Estimates for ideal, clean interfaces

Compound  Functional  Remark  Work of separation [J/m²]
Co2MnAl (100) (Fm-3m) on a Ca4Sb2O (001) (I4/mmm) substrate  surrogate r²SCAN+rVV10  this method failed a lab check: work of separation  1.47
TaS2 (0001) (P63/mmc) on a MnGa (001) (P4/mmm) substrate  surrogate r²SCAN+rVV10  -  2.4
FeAl3Si2 (001) (Pbcn) on a Cs2HgO2 (001) (I4/mmm) substrate  surrogate r²SCAN+rVV10  this method failed a lab check: work of separation  1.8
Sb (01-15) (R-3m) on a ScPt (110) (Pm-3m) substrate  surrogate r²SCAN+rVV10  -  1.42
TiAl (110) (P4/mmm) on a HfIr3 (111) (Pm-3m) substrate  surrogate r²SCAN+rVV10  -  4.74
HfRu (111) (Pm-3m) on an Al5C3N (0001) (P63/mmc) substrate  surrogate r²SCAN+rVV10  this method failed a lab check: work of separation  2.45
Ti2N (111) (P42/mnm) on a Ca (110) (Fm-3m) substrate  surrogate r²SCAN+rVV10  -  1.71
Cr2AlC (0001) (P63/mmc) on a BaMg2Bi2 (10-11) (P-3m1) substrate  surrogate r²SCAN+rVV10  this method failed a lab check: work of separation  1.69